Within ML-r²SCAN+rVV10, CsLaO4 (space group P4/nbm, tetragonal) is found to have an ab-plane effective electron mass of 0.8 mₑ. Within ML-r2SCAN, O24SnTa3V6 (space group R3, rhombohedral) is found to have an ab-plane effective electron mass of 1.8 mₑ. Al2SbTe4 (space group P4/nnc, tetragonal) was studied in ML-r²SCAN+rVV10, where its ab-plane effective electron mass equals 0.8 mₑ. Within ML-r²SCAN+rVV10, ordered Cs1.5K0.5NaBi (space group P3m1, trigonal) is found to have an ab-plane effective electron mass of 0.13 mₑ. Ca3Ga2Se6 (space group R3, rhombohedral) was studied in ML-r²SCAN+rVV10, where its ab-plane effective electron mass equals 0.4 mₑ. Within ML-r2SCAN, BaMgO8Si2Sr2 (space group P-3m1, trigonal) is found to have an ab-plane effective electron mass of 0.4 mₑ. Within ML-r2SCAN, LiNO3Si2 (space group P6322, hexagonal) is found to have an ab-plane effective electron mass of 0.5 mₑ. AsCaO8PTh (space group I-4m2, tetragonal) was studied in ML-r2SCAN, where its ab-plane effective electron mass equals 0.7 mₑ. Br9Cd2Cs3Sn (space group P-3m1, trigonal) was studied in ML-r²SCAN+rVV10, where its ab-plane effective electron mass equals 0.24 mₑ. Within ML-r²SCAN+U, Br6InTl (space group R-3m, rhombohedral) is found to have an ab-plane effective electron mass of 0.4 mₑ. BiRb2SbSi2 (space group P3m1, trigonal) was studied in ML-r²SCAN+rVV10, where its ab-plane effective electron mass equals 0.26 mₑ. AlCaF6Li (space group P-31c, trigonal) was studied in ML-r2SCAN, where its ab-plane effective electron mass equals 0.6 mₑ. Cs2NaInCl6 (space group R-3m) was studied in ML-r²SCAN+rVV10, where its ab-plane effective electron mass equals 0.6 mₑ. Within ML-r2SCAN, O13Si3Y4Zn (space group P63, hexagonal) is found to have an ab-plane effective electron mass of 0.8 mₑ. Within ML-r2SCAN, C3O6Sc2 (space group R-3c, rhombohedral) is found to have an ab-plane effective electron mass of 4 mₑ. F8Li2ZnZr (space group I-4, tetragonal) was studied in ML-r2SCAN, where its ab-plane effective electron mass equals 20 mₑ. Within ML-r2SCAN, AgMoO6Sb (space group P-31c, trigonal) is found to have an ab-plane effective electron mass of 0.6 mₑ. Within ML-r2SCAN, ordered Cd0.5Zn0.5Se2C2N2 (space group I-4, tetragonal) is found to have an ab-plane effective electron mass of 1.5 mₑ. InN3O9 (space group R-3, rhombohedral) was studied in ML-r²SCAN+rVV10, where its ab-plane effective electron mass equals 6 mₑ. Cd5FO12P3 (space group P63/m, hexagonal) was studied in ML-r2SCAN, where its ab-plane effective electron mass equals 0.4 mₑ. Within ML-r2SCAN, Li2InIO6 (space group R3) is found to have an ab-plane effective electron mass of 0.5 mₑ. Within ML-r2SCAN, F6InNb (space group R-3, rhombohedral) is found to have an ab-plane effective electron mass of 10 mₑ. H6LiMgRa (space group P3m1, trigonal) was studied in ML-r²SCAN+rVV10, where its ab-plane effective electron mass equals 0.8 mₑ. Within ML-r²SCAN+rVV10, Br7Rb2Sn2Tl (space group I4/mmm, tetragonal) is found to have an ab-plane effective electron mass of 0.18 mₑ. Within ML-r2SCAN, Cd2InO6U (space group R3, rhombohedral) is found to have an ab-plane effective electron mass of 0.4 mₑ. BiRhTeO6 (space group P-31c) was studied in ML-r2SCAN, where its ab-plane effective electron mass equals 0.9 mₑ. Within ML-r²SCAN+rVV10, As4INaO6 (space group P6/mmm, hexagonal) is found to have an ab-plane effective electron mass of 0.5 mₑ. BaBeAsH (space group P63mc) was studied in ML-r2SCAN, where its ab-plane effective electron mass equals 0.4 mₑ. IMgO6Y (space group P312, trigonal) was studied in ML-r2SCAN, where its ab-plane effective electron mass equals 0.7 mₑ. Within ML-r2SCAN, Ba2BiO16Sc7Sr2 (space group P3, trigonal) is found to have an ab-plane effective electron mass of 2.7 mₑ. CaILaO6 (space group P-31c, trigonal) was studied in ML-r2SCAN, where its ab-plane effective electron mass equals 0.9 mₑ. BiO24P6Ta3 (space group R3, rhombohedral) was studied in ML-r2SCAN, where its ab-plane effective electron mass equals 6 mₑ.